Surrogate-model predictions

Crystal, Theory, Remark, Work of separation [J/m²]
Im-3m Li(110) on P-4m2 Si3Ge(112) [diamond structure (110)], ML-r2SCAN+rVV10, this method failed a lab check: work of separation, 2.4
P6/mmm SrPd5(10-10) on P63/mmc Cd(0001), ML-r2SCAN+rVV10, -, 2.8
Pu2C3-type Y2C3(110) deposited on full-Heusler Co2FeAl(110), ML-r2SCAN+rVV10, -, 2.8
tetragonal TaRu(101) deposited on orthorhombic Ta3S2(010), ML-r2SCAN+rVV10, -, 2
cubic Ba3SnO(100) deposited on cubic CoSi2(110), ML-r2SCAN+rVV10, -, 2
In(101)/VN(110) stack, ML-r2SCAN+rVV10, "this method has passed no lab check, and failed one on pairs that react", 1.9
monoclinic SrAl4O7(100) deposited on cubic CrN(100), ML-r2SCAN+rVV10, -, 1.5
orthorhombic RuB2(110) deposited on cubic BaNbO3(100), ML-r2SCAN+rVV10, -, 2
cubic Cu3TaS4(110) deposited on orthorhombic GdScO3(100), ML-r2SCAN+rVV10, -, 1.1
Fm-3m ScB12(111) on Fm-3m NaI(100), ML-r2SCAN+rVV10, this method failed a lab check: work of separation, 0.4
tetragonal PaAs2(001) deposited on trigonal ZrTe2(0001), ML-r2SCAN+rVV10, -, 0.4
tetragonal Mo5Si3(100) deposited on cubic Ta3Al2C(100), ML-r2SCAN+rVV10, -, 4.4
cubic MgS(100) deposited on orthorhombic BiInO3(100), ML-r2SCAN+rVV10, -, 0.9
hexagonal PtSn(10-10) deposited on rhombohedral RbLuSe2(0001), ML-r2SCAN+rVV10, this method failed a lab check: work of separation, 0.4
t-ZrO2(001) deposited on triclinic Mg2V2O7(010), ML-r2SCAN+rVV10, -, 1.6
L12-ordered CuAu3(111) deposited on cubic TaIr3(111), ML-r2SCAN+rVV10, -, 3.8